Cr2InGaCoNiO8 (P21, monoclinic) by ML-r²SCAN+U (remark: without LO-TO splitting) => top zone-centre optical mode 679 cm^-1
SrMg3GeN4 (I41/a, tetragonal) by ML-r²SCAN (remark: without LO-TO splitting) => top zone-centre optical mode 770 cm^-1
Y2In3N5 (P63/mmc, hexagonal) by ML-HSE (remark: without LO-TO splitting) => top zone-centre optical mode 689 cm^-1
Nd14Cu2P6S7 (R-3m) by ML-r²SCAN (remark: without LO-TO splitting) => top zone-centre optical mode 301 cm^-1
Ti4Zn3In4Sn (F-43m, cubic) by ML-r²SCAN (remark: without LO-TO splitting) => top zone-centre optical mode 250 cm^-1
La3As5O12 (I-43m, cubic) by ML-r²SCAN (remark: without LO-TO splitting) => top zone-centre optical mode 760 cm^-1
WBi2PdO6 (R3, rhombohedral) by ML-r²SCAN (remark: without LO-TO splitting) => top zone-centre optical mode 788 cm^-1
C3H10N10O2 (P-1) by ML-r²SCAN+rVV10 (remark: without LO-TO splitting) => top zone-centre optical mode 3433 cm^-1